Estimates for ideal, clean interfaces

[estimated r²SCAN+rVV10] Be(0001)/MnP-type PtSi(210) stack (remark: this method has passed no lab check, and failed one on pairs that react): work of separation = 2.15 J/m²
[estimated r²SCAN+rVV10] cubic V3Sn(100) with a tetragonal TiAl(101) overlayer: work of separation = 3.58 J/m²
[estimated r²SCAN+rVV10] Nb(110)/FeB-type TiSi(110) stack (remark: this method has passed no lab check, and failed one on pairs that react): work of separation = 3.46 J/m²
[estimated r²SCAN+rVV10] cubic BaSnO3(100) with a hexagonal Be(10-11) overlayer (remark: this method failed a lab check: work of separation): work of separation = 2.58 J/m²
[estimated r²SCAN+rVV10] cubic ZrMo2(111) with a hexagonal Nb2AlC(0001) overlayer: work of separation = 5.94 J/m²
[estimated r²SCAN+rVV10] tetragonal ZrO2(101) with an orthorhombic W2C(101) overlayer (remark: this method failed a lab check: work of separation): work of separation = 2.16 J/m²
[estimated r²SCAN+rVV10] tetragonal ZrSiSe(001) with a hexagonal WN(0001) overlayer: work of separation = 1.67 J/m²
[estimated r²SCAN+rVV10] cubic Na2S(110) with a hexagonal WC(10-11) overlayer (remark: this method failed a lab check: work of separation): work of separation = 1.13 J/m²
[estimated r²SCAN+rVV10] I4/mmm Mn2Au(001) on P63/mmc Ru(0001): work of separation = 3.98 J/m²
[estimated r²SCAN+rVV10] P4/nmm ZrSiSe(001) on P63/mmc InSe(0001) (remark: this method failed a lab check: work of separation): work of separation = 0.25 J/m²
[estimated r²SCAN+rVV10] Fm-3m Al(111) on P63/mmc Li3P(0001) (remark: this method failed a lab check: work of separation): work of separation = 0.76 J/m²
[estimated r²SCAN+rVV10] Co(0001)/Si-terminated W5Si3-type Mo5Si3(110) stack (remark: this method has passed no lab check, and failed one on pairs that react): work of separation = 4.25 J/m²